Approximate values from a learned model for known or invented materials (not first-principles results).

With ML-r2SCAN+rVV10, we obtain for a Pb(111) contact to 1L-arsenene an unrelaxed separation energy per unit area of 0.41 J/m^2.